Machine-learned estimates follow: all values approximate what the named method would give, and none is a calculation or measurement. Some random noise has been added.

According to ML-estimated r2SCAN, the dopant segregation energy (best interface site relative to the semiconductor interior, negative if the interface is preferred) for the Sb/SiGe(110) interface with substitutional Sb (remark: an idealized interface) equals -1.3 eV.
The ML-estimated HSE06 value of the pair binding strength (energy by which the neutral pair lies below its separate neutral constituents) for a complex of an extra Cu atom between lattice sites and the La-on-Si substitution at nearest-neighbour separation in SiGe, ordered as zinc blende (the real alloy is random) is 2.3 eV.
This section concerns B substituting for Si at the amorphous Sc0.9Hf0.1O1.55/Si(001) interface (remark: an idealized interface; a learned potential made the glass), whose interfacial dopant segregation energy in ML-estimated r2SCAN is -0.17 eV.
Result for Sb on a host lattice site located at the SiGe(110)/Pt3Si boundary (remark: an idealized interface), ML-estimated r2SCAN level, segregation energy (energy change on moving the dopant from inside the semiconductor to its most stable interface site): -0.7 eV.
Within ML-estimated r2SCAN, the interface segregation energy for ZrW2 on Si(111) with substitutional Ga at the interface (remark: an idealized interface) comes to -1.04 eV.
Our ML-estimated r2SCAN estimate of the bulk-to-interface transfer energy (dopant energy at the best interface site minus that in the semiconductor) for Sn on a host lattice site placed at the Sr5Ge3-on-Ge(110) interface (remark: an idealized interface) is -0.51 eV.
With the ML-estimated HSE06 functional, the defect-pair binding energy (all species neutral, positive for attraction) for Sc at a site normally held by Si directly beside H at a site normally held by Ge in SiGe works out to 2.93 eV.
What does ML-estimated HSE06 give for the pair binding energy of a pair of adjacent defects in SiGe, ordered as zinc blende (the real alloy is random) comprising interstitial H and one Ag atom in place of a host Si atom (remark: all defects neutral)? 1.6 eV.
Entry for a complex of the Si_N substitutional defect and substitutional In on the B site at nearest-neighbour separation in BN (P63/mmc): ML-estimated HSE06 pair binding energy (energy of the isolated neutral defects minus that of the neutral pair) = 3.20 eV.
The neutral binding energy (referenced to the two isolated neutral defects, positive if pairing is favoured) obtained with ML-estimated HSE06 for SiGe, ordered as zinc blende (the real alloy is random) with C substituting for Si sitting right next to one Ag atom in place of a host Si atom is 0.32 eV.
For the separation energy per unit area (after relaxation, impurity kept on the side that minimizes the energy) for an overlayer of Ta(110) on Co2Si-type Ni2Si(100) with 0.80 ML of O at the buried interface (remark: this method has passed no lab check, and failed one on pairs that react), the ML-estimated r2SCAN+rVV10 value is 1.00 J/m².
The entry for substitutional P on the Si site sitting between the Os film and the Si(110) surface (remark: an idealized interface) records the ML-estimated r2SCAN interfacial segregation energy as about -0.7 eV.
Applied to the Mo interstitial with one As atom in place of a host O atom as its nearest neighbour in bixbyite Y2O3, ML-estimated HSE06 gives the neutral-pair binding energy as 4.0 eV.
The entry for the Cl interstitial at the plane of contact between BaGe6 and Si(001) (remark: an idealized interface) records the ML-estimated r2SCAN bulk-to-interface segregation energy as -4.47 eV.
According to ML-estimated r2SCAN, the work of separation after relaxation for Co(0001)/delafossite-type PdCoO2(01-12) with 4.4 atoms of C per square nanometre between film and substrate (remark: not checked against measurements) equals 2.1 J/m².
Evaluating the association energy (energy released on pairing, with all species neutral) for O substituting for Si adjacent to an extra Ni atom between lattice sites in Si with ML-estimated HSE06 gives about 1.7 eV.
